Read every value below as a machine-learned estimate of what the stated method would give, not as a calculation or measurement. Some random noise has been added.

In the case of S on O's site next to interstitial Sc in α-quartz SiO2 (P3221), the Eb (neutral defects, positive means attraction) from estimated HSE06 is about 0.3 eV.
Estimated r2SCAN | the interface between Al(111) and Nb-terminated NbB2(0001) containing sulfur at 3.4 atoms per nm² (remark: not checked against measurements) | work of separation after relaxation | 1.81 J m⁻²
Our estimated r2SCAN estimate of the relaxed adhesion energy (work per area to split the interface, minimized over which surface keeps the impurity) for Mo(110) bonded to V-terminated V3Si(001) with 0.42 ML of carbon in between (remark: not checked against measurements) is 3.86 J m⁻².
Estimated work of separation after relaxation for YB2(10-11) coated with RuAl(110), with oxygen at 4.2 atoms per nm² at the boundary (remark: this method has passed no lab check, and failed one on pairs that react) (estimated r2SCAN+rVV10): about 2.3 J m⁻².
According to estimated r2SCAN, the segregation energy (negative when the best interface site is more stable than a site inside the semiconductor) for LaPt5 on Ge(111) with zinc at an interstitial site at the interface (remark: an idealized interface) equals about -2.7 eV.
With exchange and correlation described by estimated HSE06, the binding energy (positive if they attract) (between neutral defects) for an interstitial S atom next to Na incorporated on the Ge sublattice in zinc-blende Si0.5Ge0.5 (F-43m, atomically ordered alloy) is 2.69 eV.
With the estimated HSE06 functional, the neutral-interstitial binding energy for an extra aluminum atom between lattice sites added to a dopant-vacancy complex of composition Mg4V in diamond-cubic Ge (Fd-3m) works out to 3.81 eV.
As for Pt(111) on Ni2B(101) with a sheet density of 1.4e15 chlorine atoms per cm² trapped beneath the film (remark: not checked against measurements), the work of separation (relaxed separated slabs minus the joined interface, per unit area, with the impurity on its preferred side) with estimated r2SCAN comes out at about 1.45 J m⁻².
At the estimated r2SCAN level, the segregation energy (best interface site versus semiconductor bulk, negative values favour pile-up) for one boron atom in place of a host Si atom at an interface site in the V3Si/SiGe(001) stack (remark: an idealized interface) is about -1.12 eV.
The binding energy of the complex (> 0 is attractive) for neutral pair from neutral constituents that estimated HSE06 assigns to a complex of interstitial N and the O vacancy (N_i–V_O) in cubic Y2O3 is 6.75 eV.
